Estimated by a model fitted to DFT

formula & method & remark & work of separation [J/m²] \\
\hline
Pm-3m TbMg(100) on Fm-3m BaF2(111) & estimated r2SCAN+rVV10 & this method failed a lab check: work of separation & 0.95 \\
Cu (111)/K$_2$SO$_4$ (001) & estimated r2SCAN+rVV10 & this method failed a lab check: work of separation & 0.32 \\